Output of a DFT surrogate for materials that may not exist

| Crystal | Space group | Theory | Result |
|---|---|---|---|
| SrZn(SO4)2 | R-3, No. 148 | ML-r²SCAN | ε_∞ 2.8 |
| Ca2Cu(HSeO3)2(SeO3)2 | P-1, No. 2 | ML-HSE | ε_∞ 3.1 |
| GaGeO3 | P-31m, No. 162 | ML-r²SCAN | ε_∞ 3.7 |
| ScFeSi4Ge2Se15 | P-3m1, No. 164 | ML-r²SCAN | ε_∞ 9 |
| Ga2V2O7 | P-1, No. 2 | ML-r2SCAN+U and HSE06 | ε_∞ 4.8 |
| HfFe3SbMo4Se15O6 | P2_1/c, No. 14 | ML-HSE | ε_∞ 8 |
| Cr2Br5 | P4_2, No. 77 | ML-HSE | ε_∞ 4.3 |
| ordered Zn0.7Hg0.3Te0.5Se0.5 | P-1, No. 2 | ML-r²SCAN | electronic part of the relative permittivity at the r²SCAN level 9 |
| La2AlSe5 | Cm | ML-r²SCAN | electronic part of the relative permittivity at the r²SCAN level 8 |
| Ca5Tl6O14 | Cmc2_1, No. 36 | ML-HSE | ε_∞ 4.7 |
| Sr2AcCu2GaO7 | Ima2, No. 46 | ML-HSE | ε_∞ 4.3 |
| ordered Mg0.5Zn0.5O | I4_1/amd, No. 141 | ML-r²SCAN | electronic part of the relative permittivity at the r²SCAN level 3.8 |